The following values are all machine-learning estimates of the named functional's results, rather than calculations or measurements. Some random noise has been added.

The short answer is that the ML-r2SCAN energy of segregation (dopant at the optimal interface site minus dopant in the semiconductor) for the P_Si substitutional defect at the plane of contact between amorphous Al2Mg2O5 and Si(001) (remark: an idealized interface; a learned potential made the glass) is -0.4 eV.
According to ML-r2SCAN, the segregation energy per atom (most stable interface position minus a position inside the semiconductor) for Pd at an interstitial site in the interfacial region of La/Si(001) (remark: an idealized interface) equals -1.1 eV.
For O at an interstitial site at the interface that Si(110) forms with Yb (remark: an idealized interface), the segregation energy (dopant energy at the best interface site minus that inside the semiconductor) expected from ML-r2SCAN is about -2.2 eV.
The ML-r2SCAN number for the interfacial dopant segregation energy of As on a host lattice site at the interface between SrGe (relaxed from COD 2311053) and Si(110) (remark: an idealized interface) is about -1.4 eV.
Note that the ML-r2SCAN interface segregation energy (lowest-energy interface site minus semiconductor bulk site) for an interface between amorphous Ca0.8Ge0.2O1.2 and SiGe(001) containing one P atom in place of a host Si atom (remark: an idealized interface; a learned potential made the glass) is -0.58 eV.
Within the ML-r2SCAN approximation, the energy of segregation (dopant at the optimal interface site minus dopant in the semiconductor) for S at an interstitial site sitting between the Ta2Co film and the Si(001) surface (remark: an idealized interface) takes the value -1.92 eV.
Question: For Cl at an interstitial site in the interfacial region of PdH/Ge(110) (remark: an idealized interface), what is the interfacial segregation energy in ML-r2SCAN? Answer: about -2.99 eV.
